Estimates, from a fitted model

# ML-estimated thermal expansion coefficient [10⁻⁶/K]
Sr0.99Ba0.01Al2Si2O8 [P21/c] 6.6
Bi(NdO2)3 12
MgCoGeO4 9
Al1.26Fe0.74O3 7.6
LiMgBO3 12
EuGeB 12
LuBi0.02Ge1.98 [Cmcm] 14
Ni2FeH6 17